Surrogate-model predictions

* Pm-3m SrTl(111) on Pm-3m ThRh3(111): ML-r²SCAN+rVV10 W_sep 2.75 J m-2